Surrogate-model predictions

crystal & method & remark & work of interfacial separation [J m-2] \\
\hline
La(111) [Fm3̄m] on top of MgB₂(101̄0) [P6/mmm] & surrogate r2SCAN+rVV10 & - & 4.3 \\
P63/mmc Cr2AlC(0001) on Fm-3m LiF(100) & surrogate r2SCAN+rVV10 & this method failed a lab check: work of separation & 0.4 \\
Pb₂ZrTiO₆(100) [I4mm] [perovskite (110)] on top of NaInS₂(101̄4) [R3̄m] & surrogate r2SCAN+rVV10 & - & 0.8 \\
SnF₄(001) [I4/mmm] on top of AlGaAs₂(100) [P4̄m2] [zincblende (110)] & surrogate r2SCAN+rVV10 & - & 1.1 \\